{"compound": "DyRh3C", "space_group": "Pm-3m", "method": "ML-r²SCAN", "remark": "probably metallic, and in good metals electrons carry most of the heat", "minimum phonon thermal conductivity [W m⁻¹ K⁻¹]": 1.0}
{"compound": "Ga2CuNbO6", "space_group": "P21/m", "method": "ML-r2SCAN+U", "minimum phonon thermal conductivity [W m⁻¹ K⁻¹]": 1.3}
{"compound": "Ba3ZnGe2", "space_group": "P21/c", "method": "ML-r2SCAN+rVV10", "minimum phonon thermal conductivity [W m⁻¹ K⁻¹]": 0.32}
{"compound": "LiY4Mg5Al2Rh3", "space_group": "Pmmm", "method": "ML-r²SCAN", "remark": "probably metallic, and in good metals electrons carry most of the heat", "minimum phonon thermal conductivity [W m⁻¹ K⁻¹]": 0.74}